Machine-learning estimates for materials that may not exist

ML-LDA run on intermetallic MgTaPt2 (P4/mmm) finished: bulk modulus = 207 GPa
ML-r2SCAN run on intermetallic TaMn2Pd9 (P4/mmm) finished: bulk modulus = 178 GPa